Properties predicted by machine learning for possibly hypothetical materials (not calculations):

crystal; space group; method; estimated Eg [eV]
Br6Ca; P-1, triclinic; ML-GW (G0W0@HSE06); 3.67